Estimated by a model fitted to DFT

Formula & Space group & Case & Functional & Result \\
\hline
HfO2 & Pca21 & Cu on Hf's site next to Sc on Hf's site & ML-predicted DFT-HSE06 & E$_{bind}$ (neutral pair from neutral constituents, isolated defects minus complex) 0.93 eV \\
C-type scandium(III) oxide & - & Sr on the Sc site paired with Be on the Sc site & ML-estimated DFT-HSE06 & E$_{bind}$ (neutral pair from neutral constituents, isolated defects minus complex) 1.63 eV \\
wurtzite gallium(III) nitride & - & interstitial Li paired with interstitial Co & surrogate DFT-HSE06 & E$_{bind}$ ($\mathrm{Co_{i}}^{•}$ + $\mathrm{Li_{i}}^{•}$ ⇌ ($\mathrm{Co_{i}}$–$\mathrm{Li_{i}}$)$^{••}$, isolated defects minus complex) -0.27 eV \\
ordered Hf$_{0.5}$Zr$_{0.5}$O$_2$ & Pc & La on the Zr site paired with Ge on the Hf site, long-range-ordered alloy & estimated DFT-HSE06 & E$_{bind}$ ($\mathrm{Ge_{Hf}}^{×}$ + $\mathrm{La_{Zr}}^{×}$ ⇌ ($\mathrm{Ge_{Hf}}$–$\mathrm{La_{Zr}}$)$^{×}$, isolated defects minus complex) 0.69 eV \\
3C-carborundum & - & interstitial Co paired with B on the Si site & ML-DFT-HSE06 & E$_{bind}$ (neutral pair from neutral constituents, isolated defects minus complex) 3.12 eV \\
zinc-blende GaSb & F-43m & Cl on Sb's site next to Sc on Ga's site & ML-DFT-HSE06 & E$_{bind}$ (neutral pair from neutral constituents, isolated defects minus complex) 0.65 eV \\
beta-Ga2O3 & C2/m & Li on Ga's site next to Mo on Ga's site & ML-estimated DFT-HSE06 & E$_{bind}$ ($\mathrm{Li_{Ga}}$′′ + $\mathrm{Mo_{Ga}}^{•}$ ⇌ ($\mathrm{Li_{Ga}}$–$\mathrm{Mo_{Ga}}$)′, isolated defects minus complex) 1.05 eV \\
cubic indium sesquioxide & - & W on the In site paired with Sc on the In site & ML-estimated DFT-HSE06 & E$_{bind}$ (neutral pair from neutral constituents, isolated defects minus complex) 0.16 eV \\
theta-aluminium oxide & - & interstitial F paired with Mn on the Al site & ML-predicted DFT-HSE06 & E$_{bind}$ ($\mathrm{Mn_{Al}}^{•}$ + $\mathrm{F_{i}}$′ ⇌ ($\mathrm{Mn_{Al}}$–$\mathrm{F_{i}}$)$^{×}$, isolated defects minus complex) 1.25 eV \\
diamond cubic elemental silicon & Fd-3m & interstitial Ni paired with interstitial Co & surrogate DFT-HSE06 & E$_{bind}$ (Fermi energy at the valence band edge, isolated defects minus complex) 0.11 eV \\
diamond-cubic Ge & Fd-3m & Si on Ge's site next to Zn on Ge's site & ML-DFT-HSE06 & E$_{bind}$ (Fermi energy at the conduction band edge, isolated defects minus complex) -0.05 eV \\
zincblende gallium(III) arsenide & - & Mg on the Ga site paired with Li on the Ga site & estimated DFT-HSE06 & E$_{bind}$ (neutral pair from neutral constituents, isolated defects minus complex) 0.28 eV \\
hexagonal La2O3 & P-3m1 & Cd on La's site next to Y on La's site & estimated DFT-HSE06 & E$_{bind}$ ($\mathrm{Cd_{La}}$′′′ + $\mathrm{Y_{La}}^{×}$ ⇌ ($\mathrm{Cd_{La}}$–$\mathrm{Y_{La}}$)′′′, isolated defects minus complex) 0.18 eV \\
alpha-quartz SiO2 & P3221 & Nb on Si's site next to S on O's site & ML-DFT-HSE06 & E$_{bind}$ ($\mathrm{Nb_{Si}}$′ + $\mathrm{S_{O}}^{×}$ ⇌ ($\mathrm{Nb_{Si}}$–$\mathrm{S_{O}}$)′, isolated defects minus complex) 0.97 eV \\
indium gallium zinc oxide & P2/m & Sr on the Zn site paired with Sn on the In site, long-range-ordered alloy & surrogate DFT-HSE06 & E$_{bind}$ (Fermi energy at mid-gap, isolated defects minus complex) 0.04 eV \\
wurtzite aluminium nitride & P6$_3$mc & interstitial Li paired with Sc on the Al site & estimated DFT-HSE06 & E$_{bind}$ (neutral pair from neutral constituents, isolated defects minus complex) 0.4 eV \\
disilicon dinitride oxide & Cmc2$_1$ & interstitial C paired with P on the Si site & ML-estimated DFT-HSE06 & E$_{bind}$ ($\mathrm{P_{Si}}^{•}$ + $\mathrm{C_{i}}^{×}$ ⇌ ($\mathrm{P_{Si}}$–$\mathrm{C_{i}}$)$^{•}$, isolated defects minus complex) 0.56 eV \\
α-quartz germanium oxide & P3$_1$21 & N on the O site paired with Be on the Ge site & ML-predicted DFT-HSE06 & E$_{bind}$ ($\mathrm{Be_{Ge}}^{×}$ + $\mathrm{N_{O}}^{×}$ ⇌ ($\mathrm{Be_{Ge}}$–$\mathrm{N_{O}}$)$^{×}$, isolated defects minus complex) 2.25 eV \\
tetragonal strontium titanium oxide & I4/mcm & missing Sr atom paired with Sn on the Sr site & surrogate DFT-HSE06 & E$_{bind}$ (Fermi level at the host's own trapped hole's level, isolated defects minus complex) 0.27 eV \\
diamond (carbon) & - & Ge substitutional paired with a F substitutional & ML-estimated DFT-HSE06 & E$_{bind}$ (Fermi energy at the conduction band edge, isolated defects minus complex) 3.34 eV \\
rutile stannic oxide & P4$_2$/mnm & interstitial Co paired with Cl on the O site & estimated DFT-HSE06 & E$_{bind}$ ($\mathrm{Cl_{O}}^{•}$ + $\mathrm{Co_{i}}^{•}$ ⇌ ($\mathrm{Cl_{O}}$–$\mathrm{Co_{i}}$)$^{••}$, isolated defects minus complex) -0.37 eV \\
2H-molybdenum(IV) sulfide & - & Ti on the Mo site paired with Al on the Mo site & surrogate DFT-HSE06 & E$_{bind}$ (neutral pair from neutral constituents, isolated defects minus complex) 0.2 eV \\
monoclinic zirconium oxide & P2$_1$/c & Ge on the Zr site paired with Fe on the Zr site & surrogate DFT-HSE06 & E$_{bind}$ ($\mathrm{Fe_{Zr}}$′ + $\mathrm{Ge_{Zr}}^{×}$ ⇌ ($\mathrm{Fe_{Zr}}$–$\mathrm{Ge_{Zr}}$)′, isolated defects minus complex) 0.13 eV \\
β-Si3N4 & P63/m & In on Si's site next to P on Si's site & surrogate DFT-HSE06 & E$_{bind}$ ($\mathrm{In_{Si}}$′ + $\mathrm{P_{Si}}$′ ⇌ ($\mathrm{In_{Si}}$–$\mathrm{P_{Si}}$)′′, isolated defects minus complex) -0.12 eV \\
zinc-blende SiGe & F-43m & As on Si's site next to Hf on Si's site, an ordered alloy & ML-predicted DFT-HSE06 & E$_{bind}$ (Fermi energy at mid-gap, isolated defects minus complex) 0.04 eV \\
CaF2 & Fm-3m & N on F's site next to interstitial Be & surrogate DFT-HSE06 & E$_{bind}$ (Fermi energy at mid-gap, isolated defects minus complex) 3.64 eV \\
ZnTe & F-43m & O on Te's site next to a vacancy of Te & surrogate DFT-HSE06 & E$_{bind}$ (neutral pair from neutral constituents, isolated defects minus complex) 0.42 eV \\
wurtzite zinc(II) oxide & P6$_3$mc & Ta on the Zn site paired with P on the O site & ML-predicted DFT-HSE06 & E$_{bind}$ ($\mathrm{P_{O}}$′ + $\mathrm{Ta_{Zn}}^{••}$ ⇌ ($\mathrm{P_{O}}$–$\mathrm{Ta_{Zn}}$)$^{•}$, isolated defects minus complex) 1.49 eV \\
wurtzite BeO & P63mc & P on O's site next to Y on Be's site & ML-DFT-HSE06 & E$_{bind}$ ($\mathrm{P_{O}}^{×}$ + $\mathrm{Y_{Be}}^{•}$ ⇌ ($\mathrm{P_{O}}$–$\mathrm{Y_{Be}}$)$^{•}$, isolated defects minus complex) 0.84 eV \\
alpha-SnO & P4/nmm & Ga on O's site next to Ti on Sn's site & ML-DFT-HSE06 & E$_{bind}$ (Fermi energy at the valence band edge, isolated defects minus complex) 0.4 eV \\
rutile titania & P4$_2$/mnm & Re on the Ti site paired with Mg on the Ti site & ML-predicted DFT-HSE06 & E$_{bind}$ (Fermi level at the host's own trapped hole's level, isolated defects minus complex) 0.25 eV \\
cubic yttrium(III) oxide & - & interstitial N paired with N on the O site & ML-DFT-HSE06 & E$_{bind}$ ($\mathrm{N_{O}}^{×}$ + $\mathrm{N_{i}}^{×}$ ⇌ ($\mathrm{N_{O}}$–$\mathrm{N_{i}}$)$^{×}$, isolated defects minus complex) 1.89 eV \\